Surrogate-model predictions

ML-estimated HSE06 run on monoclinic HfO2 in P21/c, Nb at a Hf site paired with a Te atom occupying an O site finished: binding energy of the complex formed via Nb_Hf(-1) + Te_O(-2) → Nb_Hf–Te_O(-3) = 0.79 eV
ML-HSE06 run on α-Al2O3, Li on Al's site next to Li on Al's site finished: equilibrium binding energy at the conduction band's bottom = -1.89 eV